Approximate values: calculated results with some random noise added.

Approximate HSE06 + spin-orbit coupling conduction band step from GaAs0.8125Sb0.1875 to Ge for the GaSb0.1875As0.8125/Ge heterojunction on Ge(110) (remark: this method failed a lab check: barrier for electrons): about 0.0 eV.
The E_rel (lowest found at r = 3.84 Å, q = 0, zero at the nearest pair) for N on O's site next to Nb on Hf's site in monoclinic HfO2 (P21/c), according to approximate r²SCAN, is 0.3 eV.
The entry for Ba0.5Ca0.5Hf0.25Ti0.75O3/LaScO3 on K0.5Na0.5TaO3(001) records the approximate dielectric-dependent hybrid + spin-orbit coupling valence band step from LaScO3 to Ba0.5Ca0.5Hf0.25Ti0.75O3 as -0.21 eV.
For the BaTiO3/Ca0.5Sr0.5ZrO3 heterojunction on Sr0.5Pb0.5Sn0.25Ti0.75O3(001), the approximate dielectric-dependent hybrid + spin-orbit coupling valence band step from Sr0.5Ca0.5ZrO3 to BaTiO3 is 1.1 eV.
If you need the upper bound on the 3D migration barrier for Ni migration by the interstitial mechanism in SiC (P63mc, 4H, charge 0), approximate r²SCAN gives about 2.20 eV.
For the H_i–O_i pair in beta-silicon nitride, approximate HSE06 gives the pairing energy (isolated defects minus complex) for neutral defects as 3.22 eV.
At the approximate HSE06 + spin-orbit coupling level, the valence band step from AlSb to In0.3125Al0.625Ga0.0625Sb for the In0.3125Al0.625Ga0.0625Sb/AlSb heterojunction on GaSb(001) is 0.5 eV.
Checked the approximate r2SCAN+rVV10 with HSE06 band edges conduction band step from InSe to MoSTe for a MoSTe/InSe heterobilayer and got 0.59 eV.
The highest transition-state energy among solute hops obtained with approximate HSE06 for Ga migration by the vacancy mechanism in Al2O3 (C2/m, θ-phase, on Al's site, paired with a vacancy of Al, charge -3) is 3.0 eV.
System: the interface of Si0.5Ge0.5 grown on (001) silicon (remark: the alloy is an ordered stand-in); functional: approximate r²SCAN; valence band step from Si to Si0.5Ge0.5: about 0.4 eV.
The three-dimensional migration energy obtained with approximate r²SCAN for V_Au-mediated Mg_Au diffusion in fcc gold (Fm-3m) is about 0.0 eV.
In the approximate r²SCAN description of the Cd_Ga–V_Ga pair in α-gallium nitride (remark: Cd_Ga–v_Ga(+2) can rearrange into a lower defect; the host may rearrange around Cd_Ga–v_Ga(+2); Cd_Ga–v_Ga can rearrange into a lower defect), the pairing energy (isolated defects minus complex) for Cd_Ga (q = +1) + V_Ga (q = +1) -> (Cd_Ga-V_Ga) (q = +2) is about 1.3 eV.
